Calculated results with some random noise added

* low quartz (SiO2), N–F defect pair (N_{O}–F_{i}): approximate hybrid DFT (HSE06) (remark: N_O–F_i can rearrange into a lower defect; F_i can rearrange into a lower defect) binding energy ((N_{O}–F_{i})^• formed from N_{O}^• + F_{i}^×, isolated defects minus complex) 3.01 eV